Estimates, from a fitted model

For each compound: ML-estimated mean atomic volume [Å³]; ML-estimated Debye temperature [K]
MnH16CoBr4O8 | 11.76, 270
H<sub>8</sub>InC<sub>2</sub>S<sub>2</sub>O<sub>4</sub>Cl | 12.34, 255
SrH<sub>2</sub>Al<sub>2</sub>BrN<sub>3</sub> | 13.93, 381
cesium gadolinium bromide (Cs<sub>3</sub>Gd<sub>2</sub>Br<sub>9</sub>) | 36.7, 132
Ba2Co7F18 (P-1) | 12.89, 367
CsNbPS6 (P21/c) | 27.1, 187
Gd<sub>2</sub>Zn<sub>3</sub>In<sub>6</sub> intermetallic | 22.7, 225
CsK2YbN2O8 | 16.17, 259
Sr<sub>0.1</sub>Cd<sub>0.9</sub>TlO<sub>6</sub>Cl<sub>3</sub> | 18.28, 181
Ca<sub>2</sub>VBrO<sub>4</sub> | 16.06, 366
Cs<sub>2</sub>Sr<sub>2</sub>Sc<sub>2</sub>SiO<sub>8</sub> | 16.43, 363
BaTeH<sub>6</sub>C<sub>2</sub>OF<sub>2</sub> | 12.98, 220
NaGaBP2HO9 | 10.53, 535
Ba<sub>2</sub>InAsSe<sub>5</sub> | 29.0, 197
aluminum iron oxide (Al<sub>1.2</sub>Fe<sub>0.8</sub>O<sub>3</sub>) | 9.70, 734
monoclinic Mn<sub>7</sub>Se<sub>14</sub>Zn<sub>6</sub> (C2/c, No. 15) | 23.7, 228
hexagonal Cs<sub>3</sub>LaTe<sub>2</sub>O<sub>9</sub> (P6<sub>3</sub>/mmc, No. 194) | 18.93, 259
Bi<sub>4.8</sub>Sb<sub>1.2</sub>ReI<sub>10</sub> | 39.2, 107
Cd<sub>2</sub>H<sub>16</sub>C<sub>4</sub>O<sub>15</sub>Cr | 9.80, 323
lanthanum iron oxide (La<sub>3</sub>FeO<sub>6</sub>) | 15.41, 386
Hf<sub>6</sub>Ga<sub>16</sub>W<sub>7</sub> intermetallic | 16.23, 325
GaH4C4N2F3 | 10.83, 293
LuAl9Fe4Si6 | 14.27, 561
Nd3Re2O9 | 12.95, 407